ML estimates for materials that may not exist:

| crystal | method | remark | result |
|---|---|---|---|
| trigonal lanthanum oxide (0001)/orthorhombic bismuth oxysulfide (110) heterointerface | ML-r2SCAN+rVV10 with HSE06 band edges | - | band offset VBM(La$_{2}$O$_{3}$) − VBM(Bi$_{2}$O$_{2}$S) -1.27 eV |
| tetragonal copper zinc germanium sulfide (001)/rhombohedral IGZO(11$\bar{2}$0) heterointerface | ML-r2SCAN+rVV10 with HSE06 band edges | - | band offset VBM(Cu$_{2}$ZnGeS$_{4}$) − VBM(InGaZnO$_{4}$) 1.54 eV |
| P4/nmm CaHBr(001) on Fm-3m MgSe(100) | ML-r2SCAN+rVV10 with HSE06 band edges | - | band offset VBM(CaHBr) − VBM(MgSe) -2.07 eV |
| Fm-3m RbF(100) on Fm-3m Pt(111) | ML-r2SCAN+rVV10 with HSE06 band edges | - | band offset VBM(RbF) − VBM(Pt) -1.82 eV |
| orthorhombic disilicon dinitride oxide (010)/tetragonal calcium tungstate (001) heterointerface | ML-r2SCAN+rVV10 with HSE06 band edges | - | band offset VBM(Si$_{2}$N$_{2}$O) − VBM(CaWO$_{4}$) 1.96 eV |
| rhombohedral tellurium trioxide (01$\bar{1}$2)/monoclinic SrBiO$_{3}$(010) heterointerface | ML-r2SCAN+rVV10 with HSE06 band edges | - | band offset VBM(TeO$_{3}$) − VBM(SrBiO$_{3}$) -2.30 eV |
| tetragonal tin dioxide (101)/tetragonal tin monoxide (001) heterointerface | ML-r2SCAN+rVV10 with HSE06 band edges | - | band offset VBM(SnO$_{2}$) − VBM(SnO) -2.70 eV |
| tetragonal AlInP$_{2}$(100) [zincblende (110)]/cubic indium antimonide (110) heterointerface | ML-r2SCAN+rVV10 with HSE06 band edges | - | band offset VBM(AlInP$_{2}$) − VBM(InSb) -0.81 eV |
| rhombohedral KDyS$_{2}$(10$\bar{1}$1)/orthorhombic silver selenate (011) heterointerface | ML-r2SCAN+rVV10 with HSE06 band edges | 4f levels left out | band offset VBM(KDyS$_{2}$) − VBM(Ag$_{2}$SeO$_{4}$) 0.82 eV |
| rhombohedral magnesium titanate (01$\bar{1}$2)/cubic potassium telluride (111) heterointerface, lattice match 2 | ML-r2SCAN+rVV10 with HSE06 band edges | - | band offset VBM(MgTiO$_{3}$) − VBM(K$_{2}$Te) -2.29 eV |
| rhombohedral magnesium titanate (0001)/rhombohedral Ca$_{2}$PI(10$\bar{1}$4) heterointerface | ML-r2SCAN+rVV10 with HSE06 band edges | - | band offset VBM(MgTiO$_{3}$) − VBM(Ca$_{2}$PI) -3.76 eV |
| trigonal SrMg$_{2}$N$_{2}$(0001)/hexagonal InGaO$_{3}$(10$\bar{1}$2) heterointerface | ML-r2SCAN+rVV10 with HSE06 band edges | - | band offset VBM(SrMg$_{2}$N$_{2}$) − VBM(InGaO$_{3}$) 2.70 eV |
| C2/c Ta2O5(100) on Cm ScAl3N4(010) [wurtzite (11-20)], fit 2 | ML-r2SCAN+rVV10 with HSE06 band edges | - | band offset VBM(Ta$_{2}$O$_{5}$) − VBM(ScAl$_{3}$N$_{4}$) -0.87 eV |
| orthorhombic lead zirconate (001)/orthorhombic cadmium diphosphide (100) heterointerface | ML-r2SCAN+rVV10 with HSE06 band edges | - | band offset VBM(PbZrO$_{3}$) − VBM(CdP$_{2}$) -1.46 eV |
| rhombohedral Y$_{6}$WO$_{12}$(10$\bar{1}$1)/tetragonal copper gallium sulfide (110) heterointerface | ML-r2SCAN+rVV10 with HSE06 band edges | - | band offset VBM(Y$_{6}$WO$_{12}$) − VBM(CuGaS$_{2}$) -2.31 eV |
| orthorhombic phosphorus(010)/hafnium oxide (001) [Pbca] heterointerface | ML-r2SCAN+rVV10 with HSE06 band edges | - | band offset VBM(P) − VBM(HfO$_{2}$) 4.16 eV |